These calculated values have been blurred a little, so none is exact

{"formula": "polar orthorhombic HfO2", "case": "N on O's site next to Sc on Hf's site", "xc": "approximate HSE06", "binding energy, neutral complex from neutral partners [eV]": 1.54}
{"formula": "3C-SiC", "sg": "F-43m", "case": "substitutional carbon on the silicon sublattice paired with nitrogen substituting for carbon", "xc": "approximate HSE06", "Fermi-level-dependent binding energy at the valence band's top [eV]": 0.29}
{"formula": "beta-Ga2O3", "sg": "C2/m", "case": "complex of Al at a Ga site and Li at a Ga site", "xc": "approximate HSE06", "binding energy of the complex formed via Al_Ga(0) + Li_Ga(-2) → Al_Ga–Li_Ga(-2) [eV]": -0.28}
{"formula": "wurtzite GaN", "sg": "P63mc", "case": "nearest-neighbor pair of a Ga_i interstitial and a Cd atom occupying a Ga site", "xc": "approximate HSE06", "binding energy for all-neutral constituents [eV]": 3.58}
{"formula": "α-Al2O3", "sg": "R-3c", "case": "Ge_Al-La_Al pair", "xc": "approximate HSE06", "remark": "some electrons of Ge_Al–La_Al(-3) may be the host's own; some electrons of Ge_Al(-3) may be the host's own", "reaction energy gain for Ge_Al(-3) + La_Al(0) → Ge_Al–La_Al(-3) [eV]": 0.71}
{"formula": "α-quartz SiO2", "sg": "P3221", "case": "complex of carbon substituting for oxygen and a Ga_Si substitution", "xc": "approximate HSE06", "remark": "C_O–Ga_Si can rearrange into a lower defect", "energy lowering upon pairing, C_O(-1) + Ga_Si(-1) → C_O–Ga_Si(-2) [eV]": -0.68}
{"formula": "wurtzite AlN", "case": "interstitial H atom in the first coordination shell of a vacancy on the N sublattice", "xc": "approximate HSE06", "remark": "the atom fills the vacancy", "pair binding energy at total charge +2 [eV]": 1.76}
{"formula": "HfZrO4", "sg": "Pc", "case": "substitutional carbon on the oxygen sublattice paired with magnesium replacing a hafnium atom, an ordered alloy", "xc": "approximate HSE06", "pair binding energy (C_O(0) + Mg_Hf(-2) → C_O–Mg_Hf(-2)) [eV]": 1}
{"formula": "zinc-blende GaAs", "case": "S_As-Zn_Ga complex", "xc": "approximate HSE06", "binding energy (positive if they attract) (Fermi level at the valence band's top) [eV]": 0.7}
{"formula": "bixbyite In2O3", "case": "complex of Sn on the In sublattice and one Zn atom in place of a host In atom at nearest-neighbour separation", "xc": "approximate HSE06", "pair binding energy (Sn_In(+1) + Zn_In(-1) → Sn_In–Zn_In(0)) [eV]": 0.46}
{"formula": "c-BN", "case": "B monovacancy and Si occupying one B site side by side", "xc": "approximate HSE06", "remark": "v_B(-3) may not be converged", "binding energy when E_F lies at the conduction band's bottom [eV]": 2.32}
{"formula": "rock-salt MgO", "case": "B occupying one Mg site next to the Al_Mg substitutional defect", "xc": "approximate HSE06", "remark": "Al_Mg–B_Mg(-3) can rearrange into a lower defect; Al_Mg–B_Mg(-3) has rearranged away from the named sites; the host may rearrange around Al_Mg–B_Mg(-3); some electrons of Al_Mg–B_Mg(-3) may be the host's own; Al_Mg–B_Mg can rearrange into a lower defect; some electrons of B_Mg(-2) may be the host's own", "binding energy (positive if they attract) (Al_Mg(+1) + B_Mg(-2) + 2 e⁻ → Al_Mg–B_Mg(-3)) [eV]": 1.96}
{"formula": "zinc-blende SiGe", "case": "complex of carbon on the silicon site and antimony at a silicon site, an ordered alloy", "xc": "approximate HSE06", "remark": "C_Si–Sb_Si(+1) can rearrange into a lower defect; C_Si(0) can rearrange into a lower defect", "binding energy of the neutral pair [eV]": 0.27}
{"formula": "bixbyite Sc2O3", "case": "aluminum in place of one scandium atom next to the oxygen vacancy", "xc": "approximate HSE06", "complex binding energy, Al_Sc(0) + v_O(-1) → Al_Sc–v_O(-1) [eV]": 0.56}